ML-r2SCAN gives a (100)-oriented surface of ruthenium osmium sulfide (RuOsS₄) (P2₁/c) a filled surface states above valence top of 0.15 eV. ML-r2SCAN gives a (111)-oriented surface of lithia (Li₂O) (Fm3̄m) a filled surface states above valence top of 0.13 eV. ML-r2SCAN predicts that CaSb₄Te₇ (101̄0) (P3̄m1) has a filled surface states above valence top of 0.13 eV. ML-r²SCAN+U predicts that a (100)-oriented surface of zirconium titanium indium oxide (Zr₄Ti₇In₂O₂₃) (Pmn2₁) has a filled surface states above valence top of 0.17 eV. ML-r2SCAN predicts that RaMgB₂Te₂O₃ (101̄4) (R3̄m) has a filled surface states above valence top of 0.51 eV. ML-r2SCAN gives a (101)-oriented surface of PdO(SO₄) (Pnma) a filled surface states above valence top of 0.26 eV. ML-r²SCAN+rVV10 gives a (110)-oriented surface of sodium yttrium chloride (NaYCl₄) (P2/c) a filled surface states above valence top of 0.46 eV. ML-r2SCAN predicts that a (010)-oriented surface of tantalum nickel oxide (Ta₂Ni₂O₇) (P2₁/c) has a filled surface states above valence top of 0.22 eV. ML-r2SCAN predicts that LaSnSbO₆ (112̄2) (P312) has a filled surface states above valence top of 0.7 eV. ML-r2SCAN gives SrTi(PO₄)₂ (001) (P1̄) a filled surface states above valence top of 0.45 eV. ML-r2SCAN predicts that the (110) surface of CaSnO3 (Imma) has a filled surface states above valence top of 0.6 eV. ML-r2SCAN gives As₂Si₂O₇ (110) (C2/m) a filled surface states above valence top of 0.26 eV.